Estimates, from a fitted model

Columns: ML-estimated lattice constant [nm]; ML-estimated bulk modulus [GPa]; ML-estimated highest phonon frequency [cm⁻¹]; ML-estimated heat of formation [eV/atom]; ML-estimated Debye θ [K]
SrB2 (#139) 0.3621 95 790 -0.26 555
Cd2ZnCaO4 (#225) 0.4865 136 500 -1.91 401
Cs2TcCl6 (#164) 0.931 13.4 350 -1.67 145
Na3ErGe2O7 (#193) 0.935 73 850 -2.43 391
Tb0.3Ho0.7 (#166) 0.3910 40.7 130 -0.08 178
ZnBiO2 (#166) 0.3672 111 560 -1.34 258
EuHgGe (P63mc) 0.4698 48.4 170 -0.62 181
Hf0.58Ti0.42Al3 (#221) 0.3974 102 340 -0.40 533
RbZn2BI2O3 (R32) 0.5229 25.5 1200 -1.83 185
ZnCu3H6S6F2 (#166) 0.735 38.8 2000 -0.64 299
Ba4CaCu3O12 (#204) 0.648 89 690 -1.85 337
La0.2Nd1.8Ni17C1.77 (#166) 0.721 176 510 -0.20 374
BaV4 (P63/mmc) 0.5662 65 300 0.20 223
DyCr2Ge2 (#139) 0.4038 97 270 -0.47 324
Eu3Cu8S4 (#186) 0.4354 69 250 -0.86 258
Cs2Pt0.9901Ge0.0099Cl6 (#225) 1.049 11.9 340 -1.47 131